Estimates for ideal, clean interfaces

Calculations on Ni₂Si(001) deposited on CoSn₂(101) with ML-predicted r²SCAN+rVV10 yield an ideal work of separation (W_sep) of 2.54 J/m2. With ML-predicted r²SCAN+rVV10, we obtain for Y₃Ge₅(010) deposited on Nb₃B₂(111) an ideal work of separation (W_sep) of 3.06 J/m2. With ML-predicted r²SCAN+rVV10, we obtain for Pa-3 CuS2(100) on P4/nmm LaOCl(001) (remark: this method failed a lab check: work of separation) an ideal work of separation (W_sep) of 0.53 J/m2. Calculations on CoSn₂(101) deposited on RuO₂(110) with ML-predicted r²SCAN+rVV10 yield an ideal work of separation (W_sep) of 1.65 J/m2. Calculations on TiW(110) [bcc (110)] deposited on GaAs(110) with ML-predicted r²SCAN+rVV10 (remark: this method failed a lab check: work of separation) yield an ideal work of separation (W_sep) of 2.67 J/m2. With ML-predicted r²SCAN+rVV10, we obtain for Mg(0001)/MgSiN₂(100) (remark: this method failed its lab check) a separation work of 1.48 J/m2. Calculations on I4/mcm Ta2Si(112) on R-3m SnSb2Te4(0001) with ML-predicted r²SCAN+rVV10 (remark: this method failed a lab check: work of separation) yield an ideal work of separation (W_sep) of 2.13 J/m2. With ML-predicted r²SCAN+rVV10, we obtain for Fe(110)/Si-terminated Mo₃Si(110) (remark: this method has passed no lab check, and failed one on pairs that react) a separation work of 4.16 J/m2.